Machine-learning estimates, not calculations

| crystal | functional | remark | result |
|---|---|---|---|
| YB-terminated YB2(11−21) with a Sn(100) overlayer | estimated r2SCAN+rVV10 | this method has passed no lab check, and failed one on pairs that react | reversible work per unit area to separate the interface into two free surfaces 1.7 J/m2 |
| orthorhombic Y4C5(100)/cubic ZrRu(110) | estimated r2SCAN+rVV10 | - | work per unit area to separate the interface into two free surfaces 2.1 J/m2 |
| β-Co(111)/cubic AcH2(111) | estimated r2SCAN+rVV10 | - | work per unit area to separate the interface into two free surfaces 2.3 J/m2 |
| I-4 BAsO4(100) on Fm-3m NiO(100) | estimated r2SCAN+rVV10 | - | work per unit area to separate the interface into two free surfaces 0.8 J/m2 |